AuSn on ZnS(110) by ML-r2SCAN meta-GGA -> areal energy density of the interface 0.8 J/m^2
VPt deposited on CdTe(001) by ML-r2SCAN meta-GGA -> areal energy density of the interface 1.1 J/m^2